Properties predicted by machine learning for possibly hypothetical materials (not calculations)

Within ML-r²SCAN, AgGa(MoO4)2 [C2/m, #12] is found to have an ion-clamped dielectric constant (r²SCAN) of 3.8.

Yb3Si5 on GaN(0001) was studied in ML-r²SCAN with HSE06 band edges (remark: this method failed a lab check), where its φBn equals 0.9 eV.

Zn2Cu4SnGeS8 [P213] was studied in ML-r²SCAN, where its E_f equals -0.5 eV/atom.

Within ML-r²SCAN+rVV10, Fm-3m Li2Te(111) on Fm-3m HfO2(111) (remark: this method failed a lab check) is found to have a work of separation (WoS) of 0.5 J m⁻².